Machine-learning estimates for materials that may not exist.

When a-SiO2-Al2O3-La2O3 (molar ratio 63:30.1:6.8) is calculated with ML-HSE (remark: a learned potential made the glass), the estimated Eg including tail states is 5.58 eV.
We ran ML-r2SCAN+D3 on a-Te60Sb23Ga17 (remark: a learned potential made the glass) and found that its estimated bandgap energy with band tails omitted is 1.09 eV.